Estimates from a network trained on simulations for materials that may not exist (not calculations)

compound  symmetry  functional  remark  maximum zone-center phonon frequency (no LO-TO splitting) [cm-1]
Li5NbO4  Pmmn  ML-r²SCAN+rVV10  without LO-TO splitting  733
Li3AuSe2  P-62m  ML-r²SCANh  without LO-TO splitting  411